This document contains no calculations or measurements, only machine-learned estimates of what each named method would give. Some random noise has been added.

In this work, the full dissociation energy (cost of separating the cluster into a vacancy and individual dopants, all neutral) for the SnSV cluster in diamond-cubic Ge (Fd-3m) at the ML-predicted HSE06 hybrid DFT level is 2.98 eV.
The ML-predicted HSE06 hybrid DFT pair binding energy for neutral pair from neutral constituents (isolated defects minus complex) for the C-Ta pair (C_i–Ta_Ge) in zinc-blende Si0.5Ge0.5 (modeled as an ordered alloy) is 2.7 eV.
At the ML-predicted HSE06 hybrid DFT level, the E_bind (neutral defects, > 0 is attractive) for Al on Si's site next to Be on Ge's site in zinc-blende SiGe (F-43m, an ordered alloy) is about 0.3 eV.
The total association energy (energy released when the vacancy and all dopants come together, all species neutral) obtained with ML-predicted HSE06 hybrid DFT for a vacancy whose nearest neighbours include three B and one Si in α-germanium is 0.2 eV.
In ML-predicted HSE06 hybrid DFT, the pair binding energy (neutral defects, positive if bound) associated with the H-Zn pair (H$_\text{Si}$–Zn$_\text{i}$) in zinc-blende SiGe (an ordered alloy) is 3.7 eV.
In this work, the association energy (positive = bound) for neutral defects for Bi on Si's site next to Mn on Si's site in diamond cubic Si (Fd-3m) at the ML-predicted HSE06 hybrid DFT level is 1.7 eV.
System: Ba on Si's site next to Ni on Ge's site in zinc-blende SiGe (F-43m, an ordered alloy); functional: ML-predicted HSE06 hybrid DFT; binding energy Eb (positive = bound) for neutral defects: 1.9 eV.
In this work, the total neutral-cluster binding energy for a vacancy whose nearest neighbours include two C and two Ga in diamond cubic Si (Fd-3m) at the ML-predicted HSE06 hybrid DFT level is 3.57 eV.
The ML-predicted HSE06 hybrid DFT functional places the binding energy (positive if they attract) (between neutral defects) for copper in an interstitial position paired with cobalt in an interstitial position in zinc-blende GeSi (an ordered alloy) at 0.5 eV.
The ML-predicted HSE06 hybrid DFT data give the E_bind (neutral pair from neutral constituents, positive means attraction) for a substitutional vanadium impurity complexed with a platinum interstitial defect in Si as about 1.1 eV.
The Eb (neutral pair from neutral constituents, positive if bound) for the (Br_Si + Be_Si) complex in zinc-blende Si0.5Ge0.5 (an ordered alloy), according to ML-predicted HSE06 hybrid DFT, is 2.02 eV.
